Properties predicted by machine learning for materials that may not exist (not simulated directly)

When Zn on S's site in HgZnSiS4 (space group I-4) is calculated with ML-r2SCAN+rVV10 with HSE06 band edges (remark: further charges may be stable), the acceptor level (0/-1) above E_v is 2.37 eV. When a (001)-oriented CoPtIrKAs surface (space group #44) is calculated with ML-r²SCAN, the DFT-r2SCAN H2O adsorption energy is -0.60 eV. When the interface between Mo2B and Si (111), with interfacial H is calculated with ML-r2SCAN with HSE06 band edges (remark: this method failed a lab check), the electron injection barrier is 0.49 eV. When a H interstitial in Ge3N4 (space group #220) is calculated with ML-HSE06 (remark: further charges may be stable), the donor level (+1/0) above E_v is 3.28 eV.